These calculated values have been blurred a little, so none is exact.

Approximate DFT (r2SCAN) puts the relative energy of the most stable configuration found at 4.54 Å separation (q = -2, closest pair set to zero) for the strontium-titanium pair (Sr_{Hf}–Ti_{Hf}) in m-HfO₂ at 0.50 eV.
Within approximate DFT (r2SCAN), the migration energy along [1 0 0] for diffusion of titanium-site tungsten via titanium vacancies in anatase TiO₂ (q=-2) comes to 2.84 eV.
With the approximate DFT (r2SCAN) functional, the E_b for (Y_{Zr}-Fᵢ)⁰ from Y_{Zr}⁻ + Fᵢ⁺ (positive = bound) for Y on Zr's site next to interstitial F in monoclinic ZrO2 (P21/c) (remark: Y_Zr–F_i(0) can rearrange into a lower defect; the host may rearrange around Y_Zr–F_i(0); Y_Zr–F_i can rearrange into a lower defect; F_i(+1) can rearrange into a lower defect; F_i can rearrange into a lower defect) works out to 1.58 eV.
We consider the palladium-hydrogen pair (Pd_{Si}–Hᵢ) in c-Si, for which the approximate hybrid DFT (HSE06) E_b for Fermi level at the conduction band minimum (positive = bound) is about 1.0 eV.
The entry for the carbon-vacancy pair (C_{N}–V_{O}) in sinoite (Si₂N₂O) records the approximate hybrid DFT (HSE06) (-/2-) thermodynamic transition level above the valence band edge as about 6.6 eV.
System: argon hopping between interstitial positions in rutile GeO₂ (q=0); functional: approximate hybrid DFT (HSE06); migration energy along [0 0 1]: 0.1 eV.
The approximate hybrid DFT (HSE06) segregation energy E_seg from the In₀.₂₅Ga₀.₇₅As interior for Te in place of As at the interface of In0.25Ga0.75As on GaAs(001) (1.56×10¹⁴ per cm²) is about 0.08 eV.
For reference, the approximate DFT (r2SCAN) three-dimensional diffusion barrier (upper limit) for tantalum hopping between interstitial positions in rhombohedral YOF (q=+5) (remark: In r2SCAN a form with the displaced host atom further from the guest, or the host further rearranged, lies up to 0.3 eV below the lowest compact form; In r2SCAN the search met a form with two or more host atoms on other elements' sites, 3.6 eV under the path's top; The r2SCAN search in 96 sites also met a path whose top is at only about 2.0 eV) is 4.94 eV.
